Read every value below as a machine-learned estimate of what the stated method would give, not as a calculation or measurement. Some random noise has been added.

Within the estimated DFT-HSE06 approximation, the trap binding energy (last interstitial only, all species neutral, positive if trapped) for S at an interstitial site trapped by the Be3V complex in Ge takes the value 5.6 eV.
The value we adopt for the estimated DFT-HSE06 pair binding energy for neutral defects (positive = bound) of a pair made of nickel in an interstitial position and phosphorus at a substitutional site (Ni(i)–P(Ge)) in diamond-cubic Ge (Fd-3m) is 0.7 eV.
Using estimated DFT-HSE06, we find that the binding energy (positive if they attract) (between neutral defects) for Bi on Si's site next to interstitial Ag in zinc-blende SiGe (F-43m, an ordered alloy) is 0.2 eV.
In the case of the Zn_i–Ta_i center in zinc-blende GeSi (No. 216, long-range-ordered alloy), the binding energy (positive if they attract) (between neutral defects) from estimated DFT-HSE06 is 0.95 eV.
The binding energy (positive if they attract) (between neutral defects) that estimated DFT-HSE06 assigns to a complex of a substitutional Sr atom and Fe at an interstitial site (Sr_Si–Fe_i) in elemental silicon-I is 2.6 eV.
For Pd_Si-Pd_Si in zinc-blende Si₀.₅Ge₀.₅ (alloy with ordered site occupancy), the E_bind for neutral pair from neutral constituents (energy cost of separating the pair) expected from estimated DFT-HSE06 is 0.8 eV.
Note on an Ag–Ti defect pair (Agᵢ–Tiᵢ) in germanium: binding energy (neutral pair from neutral constituents, positive means attraction) with estimated DFT-HSE06 is about 0.9 eV.
The estimated DFT-HSE06 functional places the binding energy (positive if they attract) (between neutral defects) for the Cu_i–Pd_Si center in Si-I at 2.0 eV.
If you need the total binding energy (energy released on assembling the neutral cluster from isolated neutral defects) for the SnGe3V complex in diamond cubic silicon (#227), estimated DFT-HSE06 gives about 2.6 eV.
The estimated DFT-HSE06 number for the complex binding energy for neutral defects (positive if bound) of a defect pair of Zr substituting for Ge and Ta substituting for Ge in zinc blende SiGe (F4̄3m, #216, an ordered alloy) is 1.16 eV.
For a system consisting of an interstitial Cu atom bound to the vacancy-centred Sn4V cluster in diamond-cubic germanium (Fd-3m, cubic), the estimated DFT-HSE06 trap binding energy (last interstitial only, all species neutral, positive if trapped) is 1.73 eV.
For a complex of a W interstitial defect and a substitutional Cd dopant in diamond cubic Si, the binding energy (positive if they attract) (between neutral defects) expected from estimated DFT-HSE06 is 1.85 eV.
